Formula & Space group & Functional & Remark & Result \\
\hline
Pm-3m RuAl(110) on Fm-3m Na2S(110) & - & ML-r²SCAN+rVV10 with HSE06 band edges & this method failed a lab check & Φ$_{Bp}$ 3.1 eV \\
NiAu4S3 & P-1 & ML-r²SCAN+rVV10 & - & L* value 70 \\
Zn$_6$MoO$_8$ & Pm$\bar{3}$ & ML-r²SCAN+U shifted to the HSE06 gap & - & optical constant n at 589 nm 2.2 \\
Ba$_3$YAs$_2$O$_9$ & P$\bar{3}$m1 & ML-DFT-r2SCAN & - & D(E$_F$) 0.08 per eV per atom \\